Approximate values from a learned model for real and hypothetical materials (not calculations)

* Cu2Nb2O12OsTe (C2/c, #15): ML-r2SCAN+U Curie Weiss temperature -43 K
* MoZn2Al (P4/mmm): ML-DFT-r2SCAN mean sound speed 3.84 km/s
* Co2Ni7Si3 (P4/mmm), neutral Co vacancy: ML-DFT-r2SCAN change of the net moment by a vacancy 0.840 μB
* Ba2BiO16Sc7Sr2 (P3, #143): ML-DFT-r2SCAN electron mass (in the ab plane) 2.74 m_e